Estimates, from a fitted model

For each compound: ML-estimated room-temperature thermal conductivity [W/(m K)]; ML-estimated compression modulus [GPa]
As4In2Sr3: 1.50 46
sodium titanium cobalt oxide (Na0.99Ti0.8Co0.2O2): 2.54 120
CoAsW4: 8.3 300
barium zirconium oxide (Ba4Zr3O10): 2.79 140
Ho3O7P: 1.99 150
manganese zinc molybdenum phosphide (MnZn2MoP5): 4.38 110
scandium aluminum nitride (Sc0.13Al0.87N) (#186): 9.1 190
potassium indium sulfide (K3InS3): 1.24 22